monoclinic Ca$_{2}$MgSO$_{6}$ (P2$_{1}$/c), sulfur-on-magnesium antisite by ML-DFT-HSE06 (remark: further charges may be stable) -> (+/0) thermodynamic transition level above the valence band edge 3.86 eV
hexagonal gallium nitride (GaN) (P6$_{3}$mc), nitrogen interstitial by ML-PBE0 (remark: further charges may be stable) -> (+/0) thermodynamic transition level above the valence band edge 2.06 eV
tetragonal HfTiSe$_{4}$ (I4$_{1}$/a), selenium vacancy by ML-DD-RSH-CAM (remark: further charges may be stable) -> (+/0) thermodynamic transition level above the valence band edge 0.82 eV
orthorhombic Ba$_{3}$Al$_{6}$In$_{2}$WN$_{12}$ (Pmn2$_{1}$), tungsten-on-nitrogen antisite by ML-DFT-HSE06 (remark: further charges may be stable) -> (+/0) thermodynamic transition level above the valence band edge 2.37 eV
monoclinic Ca$_{3}$AsP (C2/c), arsenic interstitial by ML-r²SCAN+rVV10 with HSE06 band edges (remark: further charges may be stable) -> (+/0) thermodynamic transition level above the valence band edge 0.63 eV
orthorhombic K$_{2}$Al$_{2}$Zn$_{2}$Hg$_{4}$S$_{11}$ (Pmmn), lanthanum-on-mercury substitution by ML-r²SCAN+rVV10 with HSE06 band edges (remark: further charges may be stable) -> (+/0) thermodynamic transition level above the valence band edge 1.90 eV
triclinic Rb$_{3}$GePSe$_{7}$ (P-1), fluorine-on-selenium substitution by ML-DFT-HSE06 (remark: further charges may be stable) -> (+/0) thermodynamic transition level above the valence band edge 1.26 eV
cubic Mg$_{3}$CdS$_{4}$ (P-43m), nickel-on-magnesium substitution by ML-r²SCAN with HSE06 band edges (remark: further charges may be stable) -> (+/0) thermodynamic transition level above the valence band edge 0.81 eV